Formula, Space group, Case, Functional, Remark, Result
LiCaSb3C4, R-3m, (0001) surface plane, ML-r2SCAN, -, surface energy σ 0.11 J/m2
RaLu2O4, Cmcm, -, ML-PBE0, -, estimated electronic band gap 4.97 eV
amorphous Si59B19Al13In9 oxide, -, -, ML-r²SCAN+rVV10, a learned potential made the glass, mass per unit volume 2.60 g/cc
InAs0.625P0.375/In0.5Al0.5As0.75Sb0.25 on In0.5Al0.5As0.75Sb0.25(001), -, -, ML-HSE06+SOC, this method failed a lab check, CBO (In0.5Al0.5As0.75Sb0.25 relative to InAs0.625P0.375) 0.54 eV